Approximate values from a learned model for materials that may not exist (not simulated directly).

Formula, Symmetry, Functional, Mean electron mass [m_e]
Ag₂HfTe₃, C2/m, ML-r2SCAN+rVV10, 0.8
K₂Ag₂MnBr₆, C2/m, ML-r2SCAN+rVV10, 0.4
CuIn₂GaO₅, C2/m, ML-DFT (r2SCAN), 0.3
Zn₈GaSe₇N, P1̄, ML-DFT (r2SCAN), 0.25
Rb₄CaCl₆, P1, ML-r2SCAN+rVV10, 0.5
In₃PaBr₇, C222, ML-r2SCAN+rVV10, 17
K₂AcF₅, Cmcm, ML-DFT (r2SCAN), 0.6
Li2LuHfN3, R3m, ML-DFT (r2SCAN), 0.6